Calculated results with some random noise added

Q: What does approximate HSE06 give for a calcium-for-gallium substitution neighboring the nitrogen vacancy in GaN (gallium mononitride)?
A: The Eb for EF = Ev + Eg/2 (isolated defects minus complex) is 1.25 eV.

Task: estimate the approximate HSE06 result for a calcium-for-hafnium substitution neighboring a titanium-for-hafnium substitution in monoclinic hafnium(IV) oxide [P2_1/c, monoclinic] (remark: the host may rearrange around Ca_Hf–Ti_Hf(0); the host may rearrange around Ca_Hf(0)).
Answer: Eb for neutral defects (isolated defects minus complex) 0.99 eV

Q: What does approximate HSE06 give for a zinc-for-aluminum substitution neighboring interstitial copper in sapphire (aluminum(III) oxide) (remark: Zn_Al–Cu_i can rearrange into a lower defect)?
A: The Eb for Zn_Al^- + Cu_i^2+ ⇌ (Zn_Al-Cu_i)^+ (isolated defects minus complex) is 1.16 eV.

Task: estimate the approximate HSE06 result for Ga on Si's site next to interstitial H in α-quartz SiO2 [P3221].
Answer: Eb for n-type limit, EF = Ec (isolated defects minus complex) -0.78 eV

Task: estimate the approximate HSE06 result for a boron-for-aluminum substitution neighboring a lithium-for-aluminum substitution in AlN (aluminium nitride) (remark: the host may rearrange around B_Al–Li_Al(+2)).
Answer: Eb for B_Al^+ + Li_Al^+ ⇌ (B_Al-Li_Al)^2+ (isolated defects minus complex) 0.56 eV

Q: What does approximate HSE06 give for a beryllium-for-silicon substitution neighboring interstitial fluorine in 4H-carborundum (remark: the host may rearrange around Be_Si–F_i(+1); Be_Si–F_i can rearrange into a lower defect)?
A: The Eb for Be_Si^0 + F_i^+ ⇌ (Be_Si-F_i)^+ (isolated defects minus complex) is 2.58 eV.

Task: estimate the approximate HSE06 result for interstitial nitrogen neighboring interstitial nitrogen in Si (elemental silicon).
Answer: Eb for N_i^0 + N_i^0 ⇌ (N_i-N_i)^0 (isolated defects minus complex) 3.46 eV